Machine-learning estimates, not calculations

ML-r2SCAN+rVV10 run on SrPd₂(111) (Fd-3m) on a TaN(10-10) (P-6m2) substrate finished: work of separation = 1.95 J/m²
ML-r2SCAN+rVV10 run on TaP(101) (I4₁md) on a MoN(11-20) (P6₃mc) substrate finished: work of separation = 3.42 J/m²
ML-r2SCAN+rVV10 run on Pb(111) on Ta-ended Ta2N(0001) (ε-Fe2N structure) (remark: this method has passed no lab check, and failed one on pairs that react) finished: work of separation = 2.71 J/m²
ML-r2SCAN+rVV10 run on I4/m Nb4N5(100) on P3121 Se(10-10) (remark: this method failed a lab check: work of separation) finished: work of separation = 1.7 J/m²
ML-r2SCAN+rVV10 run on Pd₃S(001) (Cmcm) on a RhF₃(01-12) (R-3c) substrate (remark: this method failed a lab check: work of separation) finished: work of separation = 1.41 J/m²
ML-r2SCAN+rVV10 run on MgTe(11-20) (P6₃mc) on a CuCl(110) (F-43m) substrate finished: work of separation = 0.41 J/m²
ML-r2SCAN+rVV10 run on MgPd(100) (Pm-3m) on a TbHg(110) (Pm-3m) substrate finished: work of separation = 2.76 J/m²
ML-r2SCAN+rVV10 run on TbZn(110) (Pm-3m) on a Re(10-10) (P6₃/mmc) substrate finished: work of separation = 3.73 J/m²
ML-r2SCAN+rVV10 run on Lu₂Si₂O₇(110) (C2/m) on a BaTiO₃(100) (P4mm) substrate finished: work of separation = 1.55 J/m²
ML-r2SCAN+rVV10 run on Pnma NiSi(001) on P-3m1 TiSe2(0001) finished: work of separation = 0.89 J/m²
ML-r2SCAN+rVV10 run on K(110) on Mo-ended MoB2(0001) (rhombohedral MoB2 structure) (remark: this method has passed no lab check, and failed one on pairs that react) finished: work of separation = 1.09 J/m²
ML-r2SCAN+rVV10 run on Pt₂Te₃(0001) (R-3m) on a NbGe₂(10-11) (P6₂22) substrate finished: work of separation = 1 J/m²
ML-r2SCAN+rVV10 run on TiGa₃(101) (I4/mmm) on a Mo₅Ge₃(101) (I4/mcm) substrate finished: work of separation = 3.87 J/m²
ML-r2SCAN+rVV10 run on Fm-3m DyH2(111) on I4/mmm Bi2O2Se(112) (remark: this method failed a lab check: work of separation) finished: work of separation = 1.61 J/m²
ML-r2SCAN+rVV10 run on Pm-3m BaNbO3(111) on P63/mmc Ru(0001) finished: work of separation = 3.58 J/m²
ML-r2SCAN+rVV10 run on RuO₂(100) (P4₂/mnm) on a Hf₅Si₃(10-10) (P6₃/mcm) substrate finished: work of separation = 5.64 J/m²